Machine-learning estimates, not calculations

At the surrogate r2SCAN+rVV10 level, Pm-3m NdCd(111) on P-62m Pd2Si(0001) shows a work of separation of 2.86 J/m².
At the surrogate r2SCAN+rVV10 level, Fm-3m HgPo(110) on P42/mnm GeO2(110) (remark: this method failed a lab check: work of separation) shows a work of separation of 0.72 J/m².